Machine-learned estimates follow: all values approximate what the named method would give, and none is a calculation or measurement. Some random noise has been added.

For LaB6(111) (calcium hexaboride structure) covered first with 0.31 ML of F and then with Al(111) (remark: not checked against measurements), the work of separation expected from ML-estimated r2SCAN is 0.4 J/m2.
As for Ag at an interstitial site taken up by a vacant Hf site in monoclinic HfO2 (remark: all defects neutral), the defect-defect binding energy with ML-estimated HSE06 comes out at 7.5 eV.
Estimated solute segregation energy (energy with the dopant at its preferred interface site less that with it in the semiconductor) for Te on a host lattice site at the Sb (arsenic type)/Si(001) interface (remark: an idealized interface) (ML-estimated r2SCAN): about -1.40 eV.
Going by ML-estimated r2SCAN+rVV10, the interfacial work of separation (both surfaces relaxed, impurity retained by the one that binds it more strongly) for the Ir(111)-on-Pd2Si(11-21) (Fe2P structure) interface carrying 9.4e14 atoms/cm² of S (remark: this method has passed no lab check, and failed one on pairs that react) should be 1.1 J/m².
With the ML-estimated r2SCAN+rVV10 functional, the work of separation after relaxation for Ti(0001)/Ga-ended 211 MAX-type Ti2GaC(0001) with a sheet density of 5.3e14 N atoms per cm² between film and substrate (remark: this method has passed no lab check, and failed one on pairs that react) works out to 3.47 J/m2.
In the ML-estimated HSE06 description of the nearest-neighbour configuration of an extra Ta atom on the monolayer and a single Bi atom replacing W in monolayer WSe2 (remark: all defects neutral), the pair binding energy is 2.1 eV.
With exchange and correlation described by ML-estimated HSE06, the pair binding strength (energy by which the neutral pair lies below its separate neutral constituents) for the first-neighbour pair formed by substitutional Sb on the Ge site and the Co-on-Ge substitution in SiGe, ordered as zinc blende (the real alloy is random) is 1.5 eV.
ML-estimated r2SCAN segregation energy (final minus initial energy as the dopant leaves the semiconductor interior for the best interface site) for a single W interstitial at the boundary between Ge(110) and a film of IrGe (remark: an idealized interface): -3.30 eV.
We consider the 1NN complex of one Pt atom in place of a host Si atom with one Li atom in place of a host Si atom in Si (Fd-3m), for which the ML-estimated HSE06 neutral binding energy (referenced to the two isolated neutral defects, positive if pairing is favoured) is 1.10 eV.
[ML-estimated r2SCAN+rVV10] The relaxed work of separation (cost per unit area of detaching the film, with the impurity on the more favourable face) for a film of Sr(001) on TiC(001) (rock salt structure) with F at a dose of 4.5e14 cm^-2 at the interface (remark: this method has passed no lab check, and failed one on pairs that react) is 1.25 J/m².
The ML-estimated r2SCAN result for the work of separation (relaxed separated slabs minus the joined interface, per unit area, with the impurity on its preferred side) of Cd(0001) on ZrO2(101) (tetragonal zirconia structure) with a sheet density of 1.3e15 O atoms per cm² where the two meet (remark: not checked against measurements) is about 0.0 J/m2.
ML-estimated HSE06 puts the neutral complex binding energy for an interstitial Mo atom next to an extra Hf atom between lattice sites in wurtzite ZnO at about 1.1 eV.
According to ML-estimated r2SCAN, the interfacial segregation energy (energy at the preferred interface site, taking the semiconductor interior as zero) for Mg substituting for Ge at the plane of contact between MoAl5 and Ge(111) (remark: an idealized interface) equals -1.74 eV.
The predicted relaxed separation energy per unit area for the Au(111)-on-X2 oxyorthosilicate-type Y2SiO5(-111) interface carrying 4.0e14 atoms/cm² of C (remark: not checked against measurements), using ML-estimated r2SCAN, is 0.0 J/m2.
Density functional theory with ML-estimated r2SCAN puts the interfacial segregation energy for a single F interstitial at the boundary between Si(001) and a film of Re2P (relaxed from COD 9009204) (remark: an idealized interface) at -2.2 eV.
If you need the work of separation (relaxed separated slabs minus the joined interface, per unit area, with the impurity on its preferred side) for the Pd(111)-on-spinel-type MgAl2O4(001) interface carrying 9.2 Ti atoms per square nanometre (remark: not checked against measurements), ML-estimated r2SCAN gives 1.2 J/m².
